ML-r2SCAN gives glassy Co–Ge–Se (35 at.% Co, 35 at.% Ge and 30 at.% Se) (remark: a learned potential made the glass) a static relative permittivity εr of 18.4.
ML-r2SCAN predicts that Y7Ag3Te12 in Cm has an isotopically pure average lattice thermal conductivity at 300 K (r2SCAN, BTE) of 0.88 W/m-K.
ML-HSE06 gives amorphous Sb85Sc15 oxide (remark: a learned potential made the glass) a predicted bandgap with tail states of 3.60 eV.
ML-HSE06 predicts that LiYMnS3 in P21/m has a predicted bandgap of 2.44 eV.